Estimates for ideal, clean interfaces

ML-estimated r2SCAN+rVV10 run on Pm-3n Nb3Au(100) on Fm-3m BaO(100) (remark: this method failed a lab check: work of separation) finished: ideal work of separation = 1.6 J/m^2
ML-estimated r2SCAN+rVV10 run on trigonal Zr5Te6 (10-11) covered by tetragonal CrO2 (110) finished: ideal work of separation = 1.6 J/m^2
ML-estimated r2SCAN+rVV10 run on cubic CaO (100) covered by hexagonal ThNi2 (0001) (remark: this method failed a lab check: work of separation) finished: ideal work of separation = 1.1 J/m^2
ML-estimated r2SCAN+rVV10 run on HfO2 (001) (Pbca) covered by cubic Mo3Ge (100) (remark: this method failed a lab check: work of separation) finished: ideal work of separation = 2.3 J/m^2
ML-estimated r2SCAN+rVV10 run on R-3 Y6WO12(11-20) on Fm-3m KBr(100) finished: ideal work of separation = 0.7 J/m^2
ML-estimated r2SCAN+rVV10 run on orthorhombic Ga (111) covered by monoclinic Nb6C5 (11-1) finished: ideal work of separation = 2.9 J/m^2
ML-estimated r2SCAN+rVV10 run on I41/amd Sn(101) on P-6c2 BaTiSi3O9(0001) (remark: this method failed a lab check: work of separation) finished: ideal work of separation = 1 J/m^2
ML-estimated r2SCAN+rVV10 run on tetragonal RuO2 (110) covered by orthorhombic Ti3B4 (001) finished: ideal work of separation = 5.8 J/m^2
ML-estimated r2SCAN+rVV10 run on tetragonal In (101) covered by hexagonal Pt2Si3 (10-10) finished: ideal work of separation = 1.4 J/m^2
ML-estimated r2SCAN+rVV10 run on tetragonal Pd4S (110) covered by monoclinic Pd5B2 (100) finished: ideal work of separation = 3.4 J/m^2
ML-estimated r2SCAN+rVV10 run on cubic PbS (110) covered by tetragonal V5Si3 (110) (remark: this method failed a lab check: work of separation) finished: ideal work of separation = 2.5 J/m^2
ML-estimated r2SCAN+rVV10 run on orthorhombic NiB (110) covered by hexagonal ThNi2 (10-10) finished: ideal work of separation = 5.1 J/m^2
ML-estimated r2SCAN+rVV10 run on orthorhombic SrRuO3 (010) covered by hexagonal TaS2 (0001) finished: ideal work of separation = 1.1 J/m^2
ML-estimated r2SCAN+rVV10 run on monoclinic TaSb2 (20-1) covered by rhombohedral Ti2O3 (01-12) finished: ideal work of separation = 1.4 J/m^2
ML-estimated r2SCAN+rVV10 run on R-3m LiPb(10-11) on Fm-3m VN(100) finished: ideal work of separation = 1.2 J/m^2
ML-estimated r2SCAN+rVV10 run on cubic LuNiSb (110) covered by orthorhombic V3B4 (001) (remark: this method failed a lab check: work of separation) finished: ideal work of separation = 3 J/m^2